Estimates for ideal, clean interfaces

Compound, Method, Remark, Result
tetragonal Na2HgO2 (001)/tetragonal K2PtCl4 (001) junction, surrogate r²SCAN+rVV10, -, interface separation energy 0.26 J/m²
FeB-type ZrGe (010)/η′-Cu6Sn5 (001) junction, surrogate r²SCAN+rVV10, -, interface separation energy 2.31 J/m²
monoclinic TaON (100)/hexagonal AlN (10-10) junction, surrogate r²SCAN+rVV10, -, interface separation energy 2.13 J/m²
orthorhombic PtSi (101)/tetragonal Mn2Au (001) junction, surrogate r²SCAN+rVV10, -, interface separation energy 3.24 J/m²
tetragonal Ir3Si (101)/monoclinic NbAs2 (10-1) junction, surrogate r²SCAN+rVV10, -, interface separation energy 2.62 J/m²
tetragonal BaCu2O2 (112)/orthorhombic AlGaN2 (010) [wurtzite (10-10)] junction, surrogate r²SCAN+rVV10, -, interface separation energy 1.65 J/m²
orthorhombic ScAlN2 (100) [wurtzite (11-20)]/tetragonal Ba2CaWO6 (101) junction, surrogate r²SCAN+rVV10, -, interface separation energy 1.91 J/m²
fcc Ag (100)/tetragonal Sn (100) junction, surrogate r²SCAN+rVV10, -, interface separation energy 1.6 J/m²
Re (0001)/Ti-terminated Ti2AlC (0001) (211 MAX type) interface, surrogate r²SCAN+rVV10, "this method has passed no lab check, and failed one on pairs that react", work of interfacial separation per unit area 5.29 J/m²
cubic Fe3O4 (110)/cubic YPt3 (110) junction, surrogate r²SCAN+rVV10, -, interface separation energy 3.09 J/m²
Mo (110)/BaF2 (110) (fluorite type) interface, surrogate r²SCAN+rVV10, this method failed a lab check: a work of adhesion's change between two substrates, work of interfacial separation per unit area 0.53 J/m²
L10 NbIr (101)/cubic Ge (100) junction, surrogate r²SCAN+rVV10, this method failed a lab check: work of separation, interface separation energy 2.59 J/m²
bcc W (111)/orthorhombic Sr3P4 (010) junction, surrogate r²SCAN+rVV10, this method failed a lab check: work of separation, interface separation energy 2.16 J/m²
Y (0001)/Si2N2O (010) (sinoite type) interface, surrogate r²SCAN+rVV10, this method failed its lab check, work of interfacial separation per unit area 2.87 J/m²
orthorhombic CoGe2 (201)/tetragonal Cr5B3 (001) junction, surrogate r²SCAN+rVV10, -, interface separation energy 4.49 J/m²
cubic LuS (100)/stannite Cu2CdSnTe4 (101) junction, surrogate r²SCAN+rVV10, this method failed a lab check: work of separation, interface separation energy 1.49 J/m²